All values below are estimates from a machine-learned model of what the named method would give, not calculations or measurements. Some random noise has been added.

In the case of Mo-terminated molybdenum diboride (0001) covered first with 1.1e15 atoms/cm² of fluorine and then with bismuth (0001) (remark: not checked against measurements), the relaxed work of separation (impurity left on the energetically preferred surface) from ML-predicted r2SCAN is about 0.1 J/m^2.
For the interface segregation energy (lowest-energy interface site minus semiconductor bulk site) of cobalt at an interstitial site at the interface between TiIr and germanium (001) (remark: an idealized interface), ML-predicted r2SCAN yields -1.3 eV.
The value we adopt for the ML-predicted HSE06 binding energy (positive if they attract) (between neutral defects) of a hydrogen-for-germanium substitution complexed with an yttrium-for-silicon substitution in zinc blende SiGe (ordered alloy) is about 3.3 eV.
The ML-predicted r2SCAN film-substrate work of separation (including relaxation, with the impurity remaining on the surface where it is more stable) for yttrium oxyfluoride (0001) covered first with boron at a coverage of 0.58 ML and then with Al3Sc (111) (remark: not checked against measurements) is about 0.51 J/m^2.
This section concerns a defect pair of a substitutional Pd impurity at the Sn site and a substitutional Ru impurity at the Sn site in rutile O2Sn (#136), whose association energy (positive if bound) for neutral pair from neutral constituents in ML-predicted HSE06 is 0.6 eV.
The predicted interstitial trapping energy (energy before capture minus energy after, neutral charge states throughout) for the nitrogen interstitial held at a vacancy with three B on neighbouring lattice sites in diamond-cubic germanium, using ML-predicted HSE06, is 3.8 eV.
As for an Ag–H defect pair (Ag_Si–H_i) in zinc-blende SiGe (atomically ordered alloy), the pairing energy (neutral pair from neutral constituents, positive means attraction) with ML-predicted HSE06 comes out at 1.71 eV.
Within ML-predicted r2SCAN, the work of separation after relaxation for a layer of copper (001) on a substrate of baddeleyite-type zirconia (-111) with 4.5 atoms of hydrogen per square nanometre sandwiched between them (remark: not checked against measurements) comes to 0.9 J/m^2.
